Estimates, from a fitted model

For each compound: ML-estimated band gap [eV]; ML-estimated Young's modulus [GPa]; ML-estimated enthalpy of formation [eV/atom]; ML-estimated Debye temperature Θ_D [K]; ML-estimated incompressibility [GPa]
AuCFO3Pb: 3.3, 42, -1.27, 190, 48.7
OsSb1.7As0.3: 0.34, 220, -0.11, 340, 138
Rb2Zn0.06Co0.94Br4: 3.3, 17, -1.51, 140, 13.6
AuCl3In: 3.1, 17, -0.90, 120, 15.5
Ag2CdI4: 3.1, 14, -0.52, 91, 12.9
Cd0.99Ga0.01O: 2.5, 130, -1.34, 340, 148
CrFe0.95Ca0.05Bi2O6: 2.0, 140, -1.68, 340, 115
CuIn0.66Al0.34Se2: 1.4, 64, -0.61, 240, 61
hexagonal AsIPb3Se4 [#186]: 1.2, 35, -0.37, 150, 29.8
CuTaTe3: 0.24, 48, -0.36, 170, 33.6
AgAsCd: 0.16, 65, -0.08, 200, 71
orthorhombic Lu7RbS11 [#64]: 2.1, 77, -2.22, 240, 61
Ba2MnAg1.86Se1.7S0.3O2: 1.2, 80, -1.73, 220, 61
Br4LiO12Sc: 5.1, 42, -0.64, 280, 26.8
Ge2N2NiS2: 1.8, 100, -0.29, 330, 54
Al0.4In0.6Sb: 0.9, 63, -0.20, 230, 51
trigonal Rb2Sb2Se6Sn [#147]: 1.3, 27, -0.66, 160, 20.9
YCd4B3Se10 [Cm]: 2.1, 42, -0.66, 190, 37.6
Cs2KAl0.7Fe0.3Br6: 2.6, 16, -1.76, 130, 13.5
Al2Cd13Se13Te3: 1.8, 43, -0.70, 180, 48.6
Ba0.12EuBe1.88As2: 0.9, 110, -0.82, 330, 61
LiAsP1.95Sb0.05S6: 2.4, 25, -0.49, 230, 17.5
CuGa0.28Cr0.72O2: 2.9, 150, -1.70, 460, 163
Ga2Ba0.9Ca0.1O4: 4.8, 100, -2.59, 370, 83